Compound & Method & Result \\
\hline
ZnSe₁₋ₓTeₓ (x = 0.6875)/CdS₁₋ₓTeₓ (x = 0.0625) heterojunction on InP(110) & ML-HSE06 + spin-orbit coupling & predicted E_g(CdS₀.₉₃₇₅Te₀.₀₆₂₅) 1.81 eV \\
GaAs/AlₓGa₁₋ₓAs (x = 0.625) heterojunction on Ge(110) & ML-HSE06 + spin-orbit coupling & predicted E_g(Al₀.₆₂₅Ga₀.₃₇₅As) 1.96 eV \\